Estimated by a model fitted to DFT

crystal & space group & system & functional & remark & result \\
\hline
polar orthorhombic HfO$_2$ & #29 & calcium–molybdenum defect pair (CaHf–MoHf) & ML-HSE06 & shallow levels aren't counted & E(2-/3-) - E$_{VBM}$ 4.85 eV \\
corundum (Al$_2$O$_3$) & - & manganese–oxygen defect pair (Mn$_{\mathrm{Al}}$–O$_{\mathrm{i}}$) & ML-predicted HSE06 & shallow levels aren't counted & E(1-/2-) - E$_{VBM}$ 4.52 eV \\
wurtzite AlN & P63mc & Cd on Al's site next to S on N's site & ML-estimated HSE06 & - & E$_b$ for Cd$_{\mathrm{Al}}$ (q = 0) + S$_{\mathrm{N}}$ (q = +1) ⇌ (Cd$_{\mathrm{Al}}$–S$_{\mathrm{N}}$) (q = +1) (positive if bound) 0.26 eV \\
monoclinic Ga$_2$O$_3$ & - & chlorine–lithium defect pair (Cl$_{\mathrm{O}}$–Li$_{\mathrm{i}}$) & ML-HSE06 & - & E$_b$ for neutral pair from neutral constituents (positive if bound) -0.35 eV \\
bixbyite In$_2$O$_3$ & #206 & beryllium–gallium defect pair (BeIn–GaIn) & surrogate HSE06 & shallow levels aren't counted & E$_{CBM}$ - E(0/1-) 1.33 eV \\
α-quartz GeO$_2$ & - & Cr$_{\mathrm{i}}$ migration, singly positive & ML-r2SCAN & - & migration barrier 0.37 eV \\
rhombohedral YOF & - & yttrium-vacancy-assisted migration of yttrium-site zirconium, doubly negative & ML-r2SCAN & - & migration barrier 3.3 eV \\
4H-SiC & #186 & magnesium–oxygen defect pair (MgC–OSi) & surrogate HSE06 & shallow levels aren't counted & E(2+/1+) - E$_{VBM}$ 0.56 eV \\